Estimated by a model fitted to DFT

ML-predicted r2SCAN+rVV10 gives Li(110) on NiGe(210) (MnP structure) (remark: this method has passed no lab check, and failed one on pairs that react) a work of separation of 2.11 J/m².
ML-predicted r2SCAN+rVV10 predicts that rhombohedral BiFeO₃(112̄0)/NaCl-type NaI(110) has a work of separation of 0.6 J/m².
ML-predicted r2SCAN+rVV10 predicts that orthorhombic FeB(001)/tetragonal Si₃Ge(210) [diamond structure (310)] (remark: this method failed a lab check: work of separation) has a work of separation of 2.72 J/m².
ML-predicted r2SCAN+rVV10 predicts that P4/mmm TiAl(110) on R-3m B13C2(0001) has a work of separation of 3.93 J/m².
ML-predicted r2SCAN+rVV10 predicts that Pt(111) on top of tetragonal zirconia-type ZrO₂(101) (remark: this method failed a lab check: a work of adhesion's change between two substrates) has a work of separation of 1.29 J/m².
ML-predicted r2SCAN+rVV10 gives P6/mmm YSi2(11-20) on P-31m PbSb2O6(10-11) (remark: this method failed a lab check: work of separation) a work of separation of 1.78 J/m².
ML-predicted r2SCAN+rVV10 predicts that Pnma Pt3Ge2(100) on I41/a SrZnF4(112) (remark: this method failed a lab check: work of separation) has a work of separation of 0.86 J/m².
ML-predicted r2SCAN+rVV10 gives Pnma Sr3GeO(100) on P-4m2 InGaP2(100) [zincblende (110)] a work of separation of 1.15 J/m².
ML-predicted r2SCAN+rVV10 gives cubic LaSn₃(111)/cubic FeNi₃(100) a work of separation of 3 J/m².
ML-predicted r2SCAN+rVV10 gives Im-3m Mo(110) on Pnma Ca2GeO4(100) (remark: this method failed a lab check: work of separation) a work of separation of 0.83 J/m².
ML-predicted r2SCAN+rVV10 predicts that hexagonal Zr₅Si₃(101̄0)/P-Ti₃AlC(100) has a work of separation of 3.57 J/m².
ML-predicted r2SCAN+rVV10 gives Zn(0001) on top of Pd₂Si(0001) (remark: this method has passed no lab check, and failed one on pairs that react) a work of separation of 2.09 J/m².
ML-predicted r2SCAN+rVV10 predicts that face-centered cubic Au(111)/tetragonal Ti₄O₅(101) has a work of separation of 3.1 J/m².
ML-predicted r2SCAN+rVV10 predicts that I-42d CdSiAs2(101) on F-43m GaSb(100) has a work of separation of 0.77 J/m².
ML-predicted r2SCAN+rVV10 predicts that orthorhombic YGe(111)/cubic Fe(110) has a work of separation of 2.85 J/m².
ML-predicted r2SCAN+rVV10 gives tetragonal Ti₅Te₄(110)/zircon-type CaCrO₄(101) (remark: this method failed a lab check: work of separation) a work of separation of 0.87 J/m².